Predictions of a model fitted to DFT for materials that may not exist

Q: What does ML-r2SCAN+rVV10 with HSE06 band edges give for Co incorporated on the B sublattice in tetragonal LiBTe2 in I-42d (remark: further charges may be stable)?
A: The donor level (+1/0) above Ev is 0.15 eV.

Task: estimate the ML-HSE06 result for the Cs self-interstitial in orthorhombic CsNaTe in Pnma (remark: further charges may be stable).
Answer: donor level (+1/0) above Ev 2.84 eV

Task: estimate the ML-HSE06 result for Si incorporated on the Ga sublattice in tetragonal CoGaN2 in I-42d (remark: further charges may be stable).
Answer: donor level (+1/0) above Ev 1.76 eV

Q: What does ML-r2SCAN+rVV10 with HSE06 band edges give for the Se self-interstitial in trigonal Sr2SeS in P3m1 (remark: further charges may be stable)?
A: The donor level (+1/0) above Ev is 0.47 eV.